Na2Zn2TeO6 in C2/m, at 300 K by ML-r2SCAN meta-GGA => isotopically pure lattice thermal conductivity 4 W/(m K)
Ga2Te5 in I4/m, I on Te's site by ML-r2SCAN+rVV10 with HSE06 band edges (remark: further charges may be stable) => transition level above valence band (+1/0) 1.4 eV
monoclinic La₈Co₂C(11-1) surface in C2/m by an ML model of the study of adsorption in HSE06+D4 (starting from r2SCAN's structures) => adsorption energy of H by HSE06+D4 -1.0 eV
tetragonal KIrPtSi₂ in I-4m2 by ML-r2SCAN meta-GGA => predicted band gap 0.0 eV